Estimated by a model fitted to DFT

diamond cubic Si (Fd-3m), complex of Te replacing a Si atom and a Li atom at an interstitial site; ML-predicted HSE06; binding energy (positive if they attract) (Te_Si(+2) + Li_i(+1) → Te_Si–Li_i(+3)) -0.74 eV
HfZrO4 (Pc), Ge replacing a Hf atom beside Be in place of one Hf atom, an ordered alloy; ML-estimated HSE06; charge-conserving binding energy for Be_Hf(0) + Ge_Hf(0) → Be_Hf–Ge_Hf(0) 0.85 eV
YOF, Au interstitial in charge state +1, rhombohedral; estimated r2SCAN; migration enthalpy 1.31 eV
bulk 2H-MoS2, N at an interstitial site directly beside the K_i defect; estimated HSE06 (remark: shallow levels aren't counted); thermodynamic charge transition level (+2/+1) from the valence band 0.21 eV
CuAu-type InGaAs2, F on As's site next to a vacancy of As, an ordered alloy; ML-estimated HSE06; binding energy (attraction positive) for F_As(0) + v_As(+1) → F_As–v_As(+1) 0.53 eV
β-Ga2O3, Ti_Ga-Fe_i pair; ML-HSE06; binding energy (positive if they attract) (Ti_Ga(0) + Fe_i(+1) → Ti_Ga–Fe_i(+1)) 0.09 eV
monoclinic ZrO2 (P21/c), Sn on Zr's site next to W on Zr's site; surrogate HSE06; energy released by the reaction Sn_Zr(-2) + W_Zr(-1) → Sn_Zr–W_Zr(-3) -0.25 eV
ZnO (zinc(II) oxide), vanadium at an interstitial site complexed with a substitutional titanium impurity at the zinc site; surrogate HSE06 (remark: shallow levels aren't counted); E(+4/+3) - E_VBM 1.24 eV
wurtzite GaN, nearest-neighbor pair of a gallium atom at an interstitial site and the nitrogen vacancy; surrogate HSE06 (remark: shallow levels aren't counted); location of ε(0/-1) above the valence band edge 3.17 eV
4H-SiC, As_Si substitution next to Mg replacing a Si atom; ML-estimated HSE06 (remark: shallow levels aren't counted); transition level above valence band (0/-1) 0.8 eV
BN, interstitial Re, q = +1, zinc-blende; surrogate HSE06; migration energy 2.16 eV
hafnon (HfSiO4), Nb on Hf's site next to Y on Hf's site; ML-HSE06; binding energy in the neutral charge state 3.79 eV
α-quartz SiO2, nearest-neighbor pair of interstitial O and a Na_i interstitial; estimated HSE06 (remark: shallow levels aren't counted); charge transition level (+1/0) below the conduction band minimum 5.02 eV
ZnTe (F-43m), Li on Zn's site next to Ti on Zn's site; ML-predicted HSE06; charge-conserving binding energy for Li_Zn(-1) + Ti_Zn(+1) → Li_Zn–Ti_Zn(0) 0.36 eV
C (Fd-3m), Cr interstitial with charge +1, diamond-cubic; ML-predicted r2SCAN; diffusion barrier 2.16 eV
β-Si3N4, complex of In on the Si site and Re replacing a Si atom; ML-estimated HSE06; binding energy of the complex formed via In_Si(-1) + Re_Si(+1) → In_Si–Re_Si(0) 0.68 eV
α-Al2O3, Ca_Al-F_O pair; ML-estimated HSE06; binding energy, neutral complex from neutral partners 8.02 eV
hexagonal La2O3, nearest-neighbour pair of P at a site normally held by O and the Ni_i defect; estimated HSE06 (remark: shallow levels aren't counted); +7/+6 thermodynamic level (from VBM) 1.58 eV
wurtzite AlN, one Cl atom in an interstitial position and the In_Al substitutional defect side by side; ML-predicted HSE06 (remark: shallow levels aren't counted); ε(0/-1) above the valence band maximum 3.14 eV
alpha-SnO, Be atom at an interstitial site next to a Fe interstitial; ML-estimated HSE06; binding energy at E_F = mid-gap -0.15 eV
bulk 2H-WS2, complex of Li in place of one W atom and Ta replacing a W atom; estimated HSE06; binding energy (positive if they attract) (Li_W(0) + Ta_W(-1) + h⁺ → Li_W–Ta_W(0)) 0.49 eV
fluorite CaF2, Hf replacing a Ca atom next to a vacant F site; ML-predicted HSE06 (remark: shallow levels aren't counted); 0/-1 level, VBM-referenced 8.76 eV
monoclinic HfO2, Cd_Hf substitution paired with a titanium atom occupying a hafnium site; ML-predicted HSE06; neutral binding energy 0.33 eV
zinc-blende ZnS (F-43m), B_Zn-Lu_Zn complex; ML-estimated HSE06; complex binding energy for total charge 0 0.96 eV
diamond-cubic Ge (Fd-3m), Fe_i defect with a single Te atom replacing Ge as its nearest neighbour; surrogate HSE06; fixed-charge binding energy for Te_Ge(+2) + Fe_i(0) + e⁻ → Te_Ge–Fe_i(+1) 0.17 eV
YF3 (Pnma), +4 state of Ge on interstitial sites, orthorhombic; surrogate r2SCAN; rate-limiting migration barrier 1.92 eV
zinc-blende SiGe (F-43m), Ag on Si's site next to interstitial O, an ordered alloy; ML-HSE06 (remark: shallow levels aren't counted); CBM-referenced depth of ε(0/-1) 0.69 eV
periclase (MgO), nearest-neighbor pair of a C_i interstitial and a V_Mg vacancy; estimated HSE06; binding energy associated with v_Mg(-2) + C_i(+1) → v_Mg–C_i(-1) 2.93 eV
bixbyite Sc2O3, substitutional W on the Sc site and Na at an interstitial site on neighbouring sites; ML-estimated HSE06; binding energy (positive if they attract) (W_Sc(-2) + Na_i(+1) → W_Sc–Na_i(-1)) 1.12 eV
cuprite Cu2O, Br_int with charge +3; ML-r2SCAN; long-range migration barrier 0.69 eV
zinc-blende GaAs, H_i defect and Na at an interstitial site on neighbouring sites; ML-predicted HSE06 (remark: shallow levels aren't counted); (+2/0) level measured from the valence band maximum 0.43 eV
AlAs, Se on interstitial sites, q = -2, zinc-blende; estimated r2SCAN; rate-limiting migration barrier 1.29 eV